Machine-learning estimates, not calculations

| Formula | Functional | Remark | Work per unit area to separate the interface into two free surfaces [J/m²] |
|---|---|---|---|
| I4/mmm SnF4(001) on Fm-3m Li3Sb(100) | ML-estimated r2SCAN+rVV10 | - | 1.5 |
| Lu(10-10)/NaHoS2(10-14) junction | ML-estimated r2SCAN+rVV10 | this method failed a lab check: work of separation | 1.5 |
| InS(010)/NaErS2(10-11) junction | ML-estimated r2SCAN+rVV10 | - | 0.78 |
| YbSi2(11-20)/ZrSiS(001) junction | ML-estimated r2SCAN+rVV10 | - | 0.8 |